# Neural-network predictions for real and hypothetical materials (not first-principles results)

With ML-r2SCAN+rVV10, we obtain for La<sub>6</sub>Te<sub>5</sub>S (C2/m, #12) a plasma frequency ω<sub>p</sub> of 2.54 eV.
Calculations on Cu<sub>6</sub>P (21-37) (R-3m, #166) with ML-r²SCAN yield a WF of 4.69 eV.